To the reader: each result here is what a machine-learned model estimates the named functional would give, not a calculation or measurement. Some random noise has been added.

Estimated HSE06 E_bind (neutral defects, energy cost of separating the pair) for H in an interstitial position paired with Cu on a lattice site (H_i–Cu_Si) in diamond cubic silicon: 2.0 eV.
The estimated HSE06 E_bind (neutral defects, energy cost of separating the pair) for C on Ge's site next to interstitial W in zinc-blende SiGe (F-43m, an ordered alloy) is about 0.7 eV.
The association energy (neutral pair from neutral constituents, positive means attraction) for the Cd–Ni complex (Cd_Ge–Ni_Ge) in Ge (germanium), according to estimated HSE06, is 0.42 eV.
The estimated HSE06 functional places the binding energy (positive if they attract) (between neutral defects) for sodium on a lattice site next to an interstitial carbon atom in silicon-I at 3.26 eV.
System: a rhenium substitutional paired with a beryllium substitutional (ReGe–BeGe) in α-germanium; functional: estimated HSE06; pair binding energy (> 0 is attractive) for neutral defects: 0.2 eV.
